Surrogate-model predictions (not simulated directly):

ML-r²SCAN run on Ba5LaSi6 (space group Pnma) finished: reflectivity (450 nm) = 40.8 %
ML-r²SCAN run on La2Y4Sc11Ru4Pt10 (space group Immm, No. 71) finished: reflectivity (450 nm) = 45.0 %
ML-r²SCAN run on Nb4AuC2Te (space group P-6m2) finished: reflectivity (450 nm) = 48.6 %
ML-r²SCAN run on La2Rh4SnSi3 (space group P-4m2, No. 115) finished: reflectivity (450 nm) = 43.5 %